Machine-learning estimates, not calculations

* ordered Hf<sub>0.5</sub>Zr<sub>0.5</sub>O<sub>2</sub> [Pc], vacancy–Mg complex (v<sub>Hf</sub>–Mg<sub>Zr</sub>), an ordered alloy: ML-predicted hybrid DFT (HSE06) binding energy of the complex for Mg<sub>Zr</sub><sup>2-</sup> + v<sub>Hf</sub><sup>2-</sup> → (Mg<sub>Zr</sub>-v<sub>Hf</sub>)<sup>4-</sup> (> 0 is attractive) -0.02 eV
* CuAu-I ordered In<sub>0.5</sub>Ga<sub>0.5</sub>As [P-4m2], H–Ge complex (H<sub>i</sub>–Ge<sub>Ga</sub>), an ordered alloy: ML-hybrid DFT (HSE06) binding energy of the complex for Ge<sub>Ga</sub><sup>+</sup> + H<sub>i</sub><sup>+</sup> + 2 e⁻ → (Ge<sub>Ga</sub>-H<sub>i</sub>)<sup>0</sup> (> 0 is attractive) 0.05 eV
* zinc telluride [F-43m], vacancy–Ga complex (v<sub>Zn</sub>–Ga<sub>Te</sub>): estimated hybrid DFT (HSE06) binding energy of the complex for Ga<sub>Te</sub><sup>0</sup> + v<sub>Zn</sub><sup>2-</sup> → (Ga<sub>Te</sub>-v<sub>Zn</sub>)<sup>2-</sup> (> 0 is attractive) 0.32 eV
* 4H-silicon carbide [P6<sub>3</sub>mc], Mo–Mg complex (Mo<sub>Si</sub>–Mg<sub>Si</sub>): ML-hybrid DFT (HSE06) binding energy of the complex for Mg<sub>Si</sub><sup>2-</sup> + Mo<sub>Si</sub><sup>0</sup> → (Mg<sub>Si</sub>-Mo<sub>Si</sub>)<sup>2-</sup> (> 0 is attractive) 0.28 eV
* zinc-blende ZnSe [F-43m], Ge on Zn's site next to Sn on Zn's site: estimated hybrid DFT (HSE06) binding energy of the complex for neutral pair from neutral constituents (> 0 is attractive) 0.31 eV
* ferroelectric orthorhombic hafnia, O–W complex (O<sub>i</sub>–W<sub>Hf</sub>): surrogate hybrid DFT (HSE06) binding energy of the complex for W<sub>Hf</sub><sup>-</sup> + O<sub>i</sub><sup>2-</sup> → (W<sub>Hf</sub>-O<sub>i</sub>)<sup>3-</sup> (> 0 is attractive) 0.04 eV
* wurtzite BeO [P63mc], In on Be's site next to interstitial Fe: ML-hybrid DFT (HSE06) binding energy of the complex for neutral pair from neutral constituents (> 0 is attractive) 1.26 eV
* B4 zinc oxide, Sn–Hf complex (Sn<sub>Zn</sub>–Hf<sub>Zn</sub>): ML-hybrid DFT (HSE06) binding energy of the complex for Hf<sub>Zn</sub><sup>2+</sup> + Sn<sub>Zn</sub><sup>+</sup> + e⁻ → (Hf<sub>Zn</sub>-Sn<sub>Zn</sub>)<sup>2+</sup> (> 0 is attractive) 0.03 eV
* α-quartz silica [P3<sub>2</sub>21], F–Zn complex (F<sub>i</sub>–Zn<sub>Si</sub>): ML-hybrid DFT (HSE06) binding energy of the complex for Zn<sub>Si</sub><sup>0</sup> + F<sub>i</sub><sup>+</sup> → (Zn<sub>Si</sub>-F<sub>i</sub>)<sup>+</sup> (> 0 is attractive) 1.2 eV
* diamond cubic silicon [Fd-3m], Be–C complex (Be<sub>i</sub>–C<sub>Si</sub>): ML-hybrid DFT (HSE06) binding energy of the complex for C<sub>Si</sub><sup>0</sup> + Be<sub>i</sub><sup>2+</sup> → (C<sub>Si</sub>-Be<sub>i</sub>)<sup>2+</sup> (> 0 is attractive) -0.11 eV
* hexagonal La2O3 [P-3m1], C on La's site next to C on La's site: estimated hybrid DFT (HSE06) binding energy of the complex for C<sub>La</sub><sup>+</sup> + C<sub>La</sub><sup>+</sup> → (C<sub>La</sub>-C<sub>La</sub>)<sup>2+</sup> (> 0 is attractive) 1.2 eV
* zinc-blende gallium arsenide, In–Ge complex (In<sub>Ga</sub>–Ge<sub>Ga</sub>): surrogate hybrid DFT (HSE06) binding energy of the complex for neutral pair from neutral constituents (> 0 is attractive) 0 eV